Machine-learning estimates, not calculations

ML-r²SCAN+rVV10 gives fcc Pd(100) on a γ-Bi$_{2}$MoO$_{6}$(110) substrate (remark: this method failed a lab check: work of separation) an ideal work of separation (W$_{sep}$) of 1.2 J m-2.

ML-r²SCAN+rVV10 predicts that cubic ThN(100) on a cubic NaCl(100) substrate (remark: this method failed a lab check: work of separation) has an ideal work of separation (W$_{sep}$) of 0.4 J m-2.

ML-r²SCAN+rVV10 predicts that D03 Fe$_{3}$Al(110) on a hexagonal Co(0001) substrate has an ideal work of separation (W$_{sep}$) of 5.1 J m-2.

ML-r²SCAN+rVV10 gives a film of In(101) on Ta$_{3}$N$_{5}$(110) (remark: this method failed its lab check) a separation work of 0.9 J m-2.

ML-r²SCAN+rVV10 gives I4/mcm Cr5B3(001) on P4/nmm BaHI(001) (remark: this method failed a lab check: work of separation) an ideal work of separation (W$_{sep}$) of 0.9 J m-2.

ML-r²SCAN+rVV10 gives delafossite PtCoO$_{2}$(0001) on a rhombohedral Sb$_{2}$Te$_{2}$Se(0001) substrate (remark: this method failed a lab check: work of separation) an ideal work of separation (W$_{sep}$) of 2.6 J m-2.

ML-r²SCAN+rVV10 gives orthorhombic PtGe$_{2}$(110) on a pyrite-type PdAs$_{2}$(110) substrate an ideal work of separation (W$_{sep}$) of 1.9 J m-2.

ML-r²SCAN+rVV10 predicts that α2-Ti$_{3}$Al(0001) on a hexagonal NiSb(0001) substrate has an ideal work of separation (W$_{sep}$) of 4.1 J m-2.

ML-r²SCAN+rVV10 predicts that CuAu(101) on Al-ended V2AlC(0001) (211 MAX structure) (remark: this method has passed no lab check, and failed one on pairs that react) has a separation work of 3.2 J m-2.

ML-r²SCAN+rVV10 predicts that monoclinic Ni$_{3}$Sn$_{4}$(001) on a rhombohedral KPrO$_{2}$(0001) substrate (remark: this method failed a lab check: work of separation) has an ideal work of separation (W$_{sep}$) of 0.5 J m-2.

ML-r²SCAN+rVV10 gives cubic V$_{3}$Ge(100) on a fcc Rh(111) substrate an ideal work of separation (W$_{sep}$) of 5.2 J m-2.

ML-r²SCAN+rVV10 predicts that β′-TaRu(110) on a cubic Mo$_{3}$Si(100) substrate has an ideal work of separation (W$_{sep}$) of 5 J m-2.